Surrogate-model predictions

surrogate HSE06 run on silicon, substitutional tellurium on the silicon sublattice paired with a K_i interstitial finished: binding energy (positive if they attract) (Te_Si(+1) + K_i(+1) → Te_Si–K_i(+2)) = -0.21 eV
estimated HSE06 run on wurtzite AlN in P63mc, nitrogen in place of one aluminum atom next to a chlorine atom at an interstitial site finished: binding energy for all-neutral constituents = 3.38 eV
ML-predicted HSE06 run on 4H-SiC in P63mc, Be on the Si sublattice immediately neighbouring a single Te atom replacing Si finished: pair binding energy for a Fermi level at mid-gap = 2 eV
ML-predicted HSE06 run on monoclinic HfO2, C_Hf-Sn_Hf complex finished: complex binding energy for total charge +1 = 0.46 eV